Formula	Symmetry	Theory	CBM effective mass [m_e]
HfBaN2	No. 129	ML-r²SCAN	0.38
Nb3Se8Br4	No. 12	ML-r2SCAN+rVV10	1.91
Hf2GaKO6	No. 63	ML-r²SCAN	0.56
ReC2O2I2	No. 148	ML-r2SCAN+rVV10	4.1